Machine-learning estimates:

When monolayer BiOI on Ti2CCl2 is calculated with ML-r²SCAN+rVV10 with HSE06 band edges (remark: this method failed a lab check), the n-type Schottky barrier height is -0.04 eV. When the In₀.₁₂₅Ga₀.₈₇₅As₀.₅₆₂₅P₀.₄₃₇₅/Si₀.₃₁₂₅Ge₀.₆₈₇₅ interface on a (110) GaAs substrate is calculated with ML-HSE06+SOC (remark: this method failed a lab check), the valence-band offset (In₀.₁₂₅Ga₀.₈₇₅As₀.₅₆₂₅P₀.₄₃₇₅ minus Si₀.₃₁₂₅Ge₀.₆₈₇₅) is -0.51 eV.